Properties predicted by machine learning for known or invented materials

With ML-r²SCAN+rVV10, we obtain for LiAlSeS (Cc) a compression modulus of 44 GPa.
Calculations on YPtP (P6̄m2) with ML-DFT-r2SCAN yield an orientation-averaged linear expansion coefficient α(300 K) of 9 ppm/°C.
Calculations on CaMg2Ga2As4 (C2/m) with ML-DFT-r2SCAN yield an effective mass of electrons of 0.27 mₑ.
Calculations on AlZn₄GaAu₈ (Pmma) with ML-DFT-r2SCAN yield a formation energy of -0.2 eV per atom.
Calculations on LaAu2In (Fm-3m) with ML-r²SCAN+rVV10 yield a G-modulus of 17 GPa.
With ML-r²SCAN+rVV10, we obtain for AgTe11H13C4N6O6 (P-1) an estimated bandgap of 0.9 eV.
Calculations on MgMoO₄ (Cmcm) (T = 300 K) with ML-r²SCAN+U yield a κL (isotopically pure) of 9 W/m·K.
Calculations on Fe₃Sn (P6₃/mmc) with ML-DFT-r2SCAN (remark: without LO-TO splitting) yield an ω_max(Γ) of 269 1/cm.
Calculations on a Si interstitial in SiS₂ (I4̄2d) with ML-DFT-HSE06 (remark: further charges may be stable) yield an E(0/-) - E_VBM of 2.9 eV.
Calculations on the (100) facet of RhTaO₄ (I4₁md) with an ML model of the study of adsorption in HSE06+D4 (starting from r²SCAN's structures) yield an adsorption energy of fluorine from HSE06 with the D4 dispersion correction of -0.5 eV.
Calculations on 1L-GaS supported on graphite with ML-r²SCAN+rVV10 with HSE06 band edges (remark: this method failed a lab check) yield an Ec − EF at the interface of 1.0 eV.
With ML-r²SCAN+rVV10, we obtain for the interface between TiAl(101) and ruthenium diboride-type RuB₂(110) (remark: this method failed a lab check) a reversible work per unit area to separate the interface into two free surfaces of 4.2 J m⁻².